* Zr$_2$RhCu in Amm2: ML-DFT (r2SCAN) elastic modulus c$_{11}$ 187 GPa
* HfCu$_8$ in I4/mmm: ML-DFT (r2SCAN) E$_{coh}$ 4.19 eV/atom
* CuFeAsS in P3m1: ML-DFT (r2SCAN) energy change from FM to the most stable non-FM ordering -144 meV per magnetic atom
* Ba4In2Se2S5 in P4/mbm, at 300 K: ML-r2SCAN+rVV10 four-phonon share of heat-carrying phonon scattering in per cent 7.3
* Ba$_4$GeAs$_4$ in C2/m: ML-r2SCAN+rVV10 electron effective mass along the c axis 0.79 mₑ
* BaCa$_6$Mg$_2$ in P4/mmm: ML-DFT (r2SCAN) λ × ρ$_0$ 19.1 ×10⁻¹⁶ Ω m²
* IrCo$_2$Bi$_4$ in C2/m: ML-DFT (r2SCAN) Pugh ratio (K/G) 2.04
* BaCuBr3 in Pnma: ML-r2SCAN + spin-orbit coupling r2SCAN-calculated gap including spin-orbit effects 2.57 eV
* Ta$_2$CrSiB$_8$Ir$_8$ in Cm: ML-DFT (r2SCAN) ε″ (interband, 0.75 eV) 31.5
* La$_9$Al$_2$V$_3$W$_6$O$_{42}$ in P$\bar{1}$: ML-r2SCAN shifted to the HSE06 gap RI at 589 nm 2.13
* NaTi(CO$_3$)(PO$_4$) in P2$_1$: ML-r2SCAN shifted to the HSE06 gap ideal solar cell efficiency for a 0.5 μm thick absorber with direct absorption only 0.0 %
* ScHf$_2$Sn$_2$ in Cmcm: ML-DFT (r2SCAN) solar absorptance at zero transmittance 46.3 %
* Gd$_3$AlCrS$_7$ in P1, T/K = 300: ML-DFT (r2SCAN) frequency below which phonons contribute 90% of κ$_L$ 91 cm-1
* Ni$_2$HgW$_3$O$_{12}$ in P$\bar{1}$, O$_\text{i}$ defect, growth conditions giving the lowest defect formation energy: ML-r2SCAN with HSE06 band edges (remark: further charges may be stable) defect formation energy of the -1 charge state for E$_F$ at the valence band edge 5.15 eV
* SrBeSi$_2$O$_6$ in C2/c, T/K = 300: ML-DFT (r2SCAN) lattice thermal diffusivity α$_L$ 2.92 mm²/s
* Co(0001) on V-ended SrVO3(001) (cubic perovskite structure): ML-r2SCAN+rVV10 (remark: this method failed a lab check) work of adhesion (limited to the metal's work of cohesion) 1.87 J/m²